Rough figures, taken from calculations and perturbed at random.

Based on approximate r2SCAN (VASP, relaxed), the electron barrier height shift for antimony replacing silicon at site 2 (surrounded by 2 Ni and 3 Si) in atomic plane 1 of sample 4 of an amorphous Ni0.50Si0.50 contact on silicon is estimated at about -0.26 eV.
Here the electron barrier height shift for In for Ge in plane 2 (site 3, with 2 Ge and 2 Si as neighbours) at a contact of amorphous Ti0.50(Si,Ge)0.50 on Si0.5Ge0.5, sample 1 is given by approximate r2SCAN (VASP, relaxed, spin orbit: False) as 0.14 eV.
What does approximate HSE06 + SOC give for the electron barrier height shift of the arsenic dopant replacing silicon at film site 3, next to 3 Y and 3 Si atoms, in sample 4 of an amorphous Y0.33Si0.67 contact to silicon? 0.21 eV.
The approximate HSE06 + SOC value of the electron barrier height shift for the sulfur dopant replacing silicon at film site 1, next to 4 Ti and 1 Si atoms, in sample 1 of an amorphous Ti0.50Si0.50 contact to silicon is about 0.0 eV.
Method: approximate r2SCAN (VASP, relaxed); property: electron barrier height shift; structure: the C-doped a-Ti0.50Si0.50/Si contact (wide sample 5, dopant on Si site 11 in the film, next to 4 Ti + 3 Si); value: 0.10 eV.
Q: What is the approximate HSE06 + SOC electron barrier height shift for sample 2 of the contact of amorphous Mo0.33Si0.67 on silicon with Si replaced by Sn at plane 5, site 1 (4 Si neighbours)? A: 0.01 eV.
